Rough figures, taken from calculations and perturbed at random

Crystal, Symmetry, Case, Functional, Remark, Result
4H-silicon carbide, -, complex of a vanadium substitutional on Si and a Cl substitutional on C, approximate HSE06 hybrid DFT, -, (+3/+2) thermodynamic transition level above the valence band edge 0.69 eV
h-BN, P63/mmc, C on B's site next to C on B's site, approximate HSE06, -, transition level above valence band (+2/+1) 1.43 eV
silicon, -, Ag in place of one Si atom, approximate HSE06, -, transition level above valence band (-1/-2) 1.13 eV
wurtzite GaN, P63mc, C substituting for Ga adjacent to the B_Ga substitutional defect, approximate HSE06, -, ε(+2/+1) − E_V 0.59 eV
HfZrO4, Pc, "titanium atom occupying a hafnium site, an ordered alloy", approximate HSE06, the host may rearrange around Ti_Hf(+2), transition level above valence band (+2/+1) 0.54 eV
monoclinic HfO2, -, Nb substituting for Hf beside C at an O site, approximate HSE06, C_O–Nb_Hf(+7) may not be converged; C_O–Nb_Hf(+5) may not be converged, ε(+7/+5) above the valence band maximum 1.7 eV
alpha-quartz SiO2, P3221, one F atom in place of a host O atom in the first coordination shell of the O vacancy, approximate HSE06, -, energy of the 0/-1 transition above the valence band top 5.37 eV
C, Fd-3m, Al_C substitutional defect paired with the Sn-on-C substitution at nearest-neighbour distance, approximate HSE06, -, transition level above valence band (0/-1) 3.48 eV